A fitted model's guesses for materials that may not exist (not calculations)

When the RuTe₂(110) [Pa3̄]/BaMoO₄(001) [I4₁/a] heterojunction is calculated with ML-r²SCAN+rVV10 with HSE06 band edges, the valence band lineup (RuTe₂ measured from BaMoO₄) is 3.1 eV. When the Xe(111) [Fm3̄m]/InS(0001) [P6₃/mmc] heterojunction is calculated with ML-r²SCAN+rVV10 with HSE06 band edges, the valence band lineup (Xe measured from InS) is -1.9 eV. We ran ML-r²SCAN+rVV10 with HSE06 band edges on the Si(100) [Fd3̄m]/RbLuO₂(101̄4) [R3̄m] heterojunction and found that its valence band lineup (Si measured from RbLuO₂) is 3.0 eV. When the La₂SiO₅(010) [P2₁/c]/MoS₂(0001) [P6₃/mmc] heterojunction is calculated with ML-r²SCAN+rVV10 with HSE06 band edges, the valence band lineup (La₂SiO₅ measured from MoS₂) is -1.3 eV. When I-42d CdSnP2(100) on Cmce LaOS(201) is calculated with ML-r²SCAN+rVV10 with HSE06 band edges, the valence band lineup (CdSnP₂ measured from LaOS) is 0.2 eV. We ran ML-r²SCAN+rVV10 with HSE06 band edges on the FeP₂(010) [Pnnm]/InSe(0001) [P6₃/mmc] heterojunction and found that its valence band lineup (FeP₂ measured from InSe) is -0.5 eV. When the SiO₂(101) [P4₁2₁2]/NaYS₂(0001) [R3̄m] heterojunction is calculated with ML-r²SCAN+rVV10 with HSE06 band edges, the valence band lineup (SiO₂ measured from NaYS₂) is -3.8 eV. We ran ML-r²SCAN+rVV10 with HSE06 band edges on Pbcn CaB2O4(001) on Fm-3m SrCl2(111) and found that its valence band lineup (CaB₂O₄ measured from SrCl₂) is 0.1 eV. When the ScF₃(100) [Pm3̄m]/Cu₂ZnSnS₄(100) [I4̄] heterojunction is calculated with ML-r²SCAN+rVV10 with HSE06 band edges, the valence band lineup (ScF₃ measured from Cu₂ZnSnS₄) is -5.3 eV. When the Ca₃BiN(100) [Pm3̄m]/BP(110) [F4̄3m] heterojunction is calculated with ML-r²SCAN+rVV10 with HSE06 band edges, the valence band lineup (Ca₃BiN measured from BP) is 1.1 eV. When the CdGeAs₂(110) [I4̄2d]/MgSiAs₂(101) [I4̄2d] heterojunction is calculated with ML-r²SCAN+rVV10 with HSE06 band edges, the valence band lineup (CdGeAs₂ measured from MgSiAs₂) is 0.3 eV. We ran ML-r²SCAN+rVV10 with HSE06 band edges on the Ta₃N₅(001) [Cmcm]/InNbO₄(110) [P2/c] heterojunction and found that its valence band lineup (Ta₃N₅ measured from InNbO₄) is 2.3 eV. When the Ga₂AsP(100) [P4̄m2] [zincblende (110)]/Na₃As(0001) [P6₃/mmc] heterojunction is calculated with ML-r²SCAN+rVV10 with HSE06 band edges, the valence band lineup (Ga₂AsP measured from Na₃As) is -0.4 eV. When R3m InSe(0001) on Pnma Ca2GeO4(101) is calculated with ML-r²SCAN+rVV10 with HSE06 band edges, the valence band lineup (InSe measured from Ca₂GeO₄) is 0.4 eV. We ran ML-r²SCAN+rVV10 with HSE06 band edges on the Mg₂Ge(111) [Fm3̄m]/RbNdS₂(101̄4) [R3̄m] heterojunction (remark: 4f levels left out) and found that its valence band lineup (Mg₂Ge measured from RbNdS₂) is 2.6 eV. When the SrO(100) [Fm3̄m]/MgSe₂(100) [Pa3̄] heterojunction is calculated with ML-r²SCAN+rVV10 with HSE06 band edges, the valence band lineup (SrO measured from MgSe₂) is 0.3 eV.